# Approximate values from a learned model for materials that may not exist (not first-principles results)

ML-r2SCAN+rVV10 gives K3I2Cl [P-3m1] an average electron effective mass of 0.4 m_0.